ML estimates for materials that may not exist (not simulated directly).

Within ML-r²SCAN, a-ZrO2 covered by crystalline Y3Cd (remark: a learned potential made the glass) is found to have an unrelaxed work of separation of 4.63 J/m2.
La5Si2As2 in Cmce was studied in ML-r2SCAN+rVV10, where its estimated VBM–CBM gap equals 0.00 eV.
Within an ML model of a learned potential, non-crystalline Ge12Sb25Se50S13 is found to have a density of 4.50 g/cm3.
Within ML-r2SCAN+rVV10 with HSE06 band edges, rhombohedral RbNdO2(10-14)/cubic copper tantalum sulfide (110) (remark: 4f levels left out) is found to have a valence band step from the substrate to the film of -0.50 eV.
Within ML-r²SCAN, the (11-1) facet of In2O(VO4) in #2 (from the bulk band edges) is found to have an ionization potential of 5.45 eV.
the orthorhombic AuSn4(110)/cubic cesium tellurium chloride (110) interface was studied in ML-r2SCAN+rVV10 (remark: this method failed a lab check), where its separation work equals 0.25 J/m2.
Within ML-r2SCAN+rVV10, amorphous As42Te38Se20 (remark: a learned potential made the glass) is found to have a formation energy E_f of 0.07 eV/atom.
Within ML-r²SCAN, the a-SiO2/a-HfO2 interface with Tb–B oxide interlayer (cation ratio 75:25) (remark: a learned potential made the glass; this method failed a lab check; the HfO2 is largely crystalline) is found to have a ΔVt of -0.330 V.
ZnTeO4 in Pnma was studied in ML-r2SCAN and HSE06, where its high-frequency dielectric constant equals 3.57.
the Tl2MoO6(100) surface in #60 (from the bulk band edges) was studied in ML-r²SCAN, where its ionization potential equals 7.52 eV.
the tantalum(110)/1L WSi2N4 junction was studied in ML-r2SCAN+rVV10 with HSE06 band edges (remark: this method failed a lab check), where its Schottky barrier Φ_n equals 1.29 eV.
Within ML-HSE, Al6WS12 in P1 is found to have an E_f of -0.96 eV/atom.
Mg2Cu4Mo3Pd3Rh6 in #10 was studied in ML-r²SCAN, where its E_f equals -0.19 eV/atom.
Within ML-r2SCAN+rVV10 with HSE06 band edges, R32 Ga7Te10(01-12) on I-42d CuGaS2(110) is found to have a valence band step from the substrate to the film of 0.36 eV.
Mg5RhPt4 in #123 was studied in ML-r²SCAN, where its plasma frequency equals 5.75 eV.
Within ML-r²SCAN, Sr3LiNdTa2O10 in #42 is found to have a conduction-band effective mass of 0.87 m_0.
Within ML-r²SCAN, a neutral missing Tl atom in Tl3GaO6 in #148 (at the Tl-rich extreme) is found to have an E_f of 5.33 eV.
The (001) surface of Ca3SnF2 in Cmcm (from the bulk band edges) was studied in ML-HSE, where its ionization potential equals 3.17 eV.
non-crystalline 58.2HfO2-18.2Al2O3-20.6TiO2-3La2O3 (mol%) was studied in ML-r2SCAN with HSE06's shift (remark: a learned potential made the glass; this method failed a lab check), where its estimated band gap energy by the Tauc method equals 4.36 eV.
amorphous Si96Mg4 oxynitride with 16% N was studied in ML-r²SCAN (remark: a learned potential made the glass), where its energy of formation equals -2.55 eV/atom.
Within ML-r²SCAN, the (100) surface of HfTi5In4 in P4/mmm is found to have a specific surface energy of 1.58 J/m2.
Fm-3m Pd(110) on R-3m Bi2Se3(0001) was studied in ML-r2SCAN+rVV10 (remark: this method failed a lab check), where its separation work equals 1.84 J/m2.
Within ML-r²SCAN, Pt5NiIn2 in P4/mmm is found to have an electron-phonon resistivity at 300 K of 20.6 uOhm cm.
Ca2Pd4InSn in #164 was studied in ML-r²SCAN, where its incompressibility equals 73 GPa.